| crystal | space group | method | average electron effective mass [m_0] |
|---|---|---|---|
| S11 Sn3 W4 | P$\bar{3}$ | ML-r2SCAN+rVV10, without spin-orbit coupling, over all directions | 0.75 |
| Cl6 Np1 Rb1 Tl2 | Cmc2$_1$ | ML-r2SCAN+rVV10 | 15.3 |
| CdAtH4I | Amm2 | ML-r2SCAN | 0.40 |
| Ca4 Mn3 S18 Se9 Te1 | P$\bar{1}$ | ML-r2SCAN+rVV10 | 2.11 |
| Cs1 Mg3 P3 Zn1 | Pmm2 | ML-r2SCAN+rVV10 | 0.37 |
| Ni2Ge3O8 | R-3m | ML-r2SCAN+U | 0.34 |
| AlZr6Cl14 | Cmce | ML-r2SCAN+rVV10 | 11.0 |
| Cl8 Rb6 Sr1 | R$\bar{3}$ | ML-r2SCAN+rVV10 | 0.46 |
| O8 Sr1 V4 Zn1 | P$\bar{3}$m1 | ML-r2SCAN+U | 8.9 |
| Mn3 Mo1 O24 P6 Sn2 | P1 | ML-r2SCAN+U | 7.5 |
| RbMgNiF6 | Imma | ML-r2SCAN+U | 5.8 |
| C6 F1 I1 N2 S4 | Cmc2$_1$ | ML-HSE06 | 3.2 |
| InSiAsS | Cmcm | ML-HSE06 with spin-orbit coupling where it matters, over all directions | 0.29 |
| Ba1 Se4 Sm2 | Pnma | ML-r2SCAN+rVV10 | 0.49 |
| Ga2TeSO | P21 | ML-r2SCAN+rVV10 | 0.32 |
| C$_{16}$H$_{22}$Cl$_2$N$_2$O$_6$PdS$_2$ | P$\bar{1}$ | ML-r2SCAN+rVV10 | 11.5 |
| Ca5 Mn1 N5 | Pbcm | ML-r2SCAN | 2.56 |
| Cu4 Ga3 Na3 O32 W8 | C2/c | ML-r2SCAN | 3.6 |
| C2H4Cu2F2O5 | P21/c | ML-r2SCAN+rVV10 | 17.6 |
| NaSbO3·H2O | C2/m | ML-r2SCAN | 0.45 |
| actinium oxychloride | P4/nmm | ML-r2SCAN | 0.52 |
| Ba3 Fe2 O8 V1 | P$\bar{3}$m1 | ML-r2SCAN+U | 5.7 |
| Ge1 La1 O7 Pt1 Rb1 Sn1 | P$\bar{1}$ | ML-r2SCAN+U | 0.80 |
| Ge1 Li8 P16 S48 Sn7 | P23 | ML-r2SCAN+rVV10 | 3.5 |